Task: estimate the ML-hybrid DFT (HSE06) result for a Ge vacancy in rhombohedral Ge$_4$Te$_3$S in R3m (remark: further charges may be stable).
Answer: (0/-1) acceptor level above the valence band 0.00 eV

Q: What does ML-r2SCAN with HSE06 band edges give for a substitutional P impurity at the S site in tetragonal SrS$_3$ in P-42$_1$m (remark: further charges may be stable)?
A: The (0/-1) acceptor level above the valence band is 1.12 eV.

Q: What does ML-r2SCAN with HSE06 band edges give for a substitutional N impurity at the O site in triclinic Pr$_8$Te$_3$Pb$_6$O$_{22}$ in P1 (remark: further charges may be stable; 4f levels left out)?
A: The (0/-1) acceptor level above the valence band is 0.55 eV.

Q: What does ML-r2SCAN with HSE06 band edges give for a substitutional Sc impurity at the Mg site in monoclinic Mg$_2$Si$_2$AsP$_3$ in C2 (remark: further charges may be stable)?
A: The (0/-1) acceptor level above the valence band is 2.09 eV.

Task: estimate the ML-hybrid DFT (HSE06) result for a Te-on-Mg antisite in orthorhombic ZnMgTe$_2$ in Pna2$_1$ (remark: further charges may be stable).
Answer: (0/-1) acceptor level above the valence band 1.70 eV

Task: estimate the ML-r2SCAN with HSE06 band edges result for a Cu vacancy in monoclinic ThZnCu$_{23}$As$_7$S$_{32}$ in Cm (remark: further charges may be stable).
Answer: (0/-1) acceptor level above the valence band 0.04 eV

Q: What does ML-DFT (r2SCAN) give for N on S's site in MoS2 in P63/mmc (remark: further charges may be stable)?
A: The (0/-1) acceptor level above the valence band is 0.17 eV.

Task: estimate the ML-hybrid DFT (HSE06) result for a S vacancy in orthorhombic CoPS in Pbcn (remark: further charges may be stable).
Answer: (0/-1) acceptor level above the valence band 1.26 eV